Output of a DFT surrogate for real and hypothetical materials (not simulated directly):

According to ML-PBE0, substitutional Cl on the O site (ClO) in GeO2 (germanium dioxide) (P3221) (remark: further charges may be stable) has a (0/+) level relative to the valence band maximum of 5.02 eV.

At the ML-r²SCAN+rVV10 with HSE06 band edges level, Al on P's site in Sr3AlP3 (Cmce) (remark: further charges may be stable) shows a (0/+) level relative to the valence band maximum of 0.72 eV.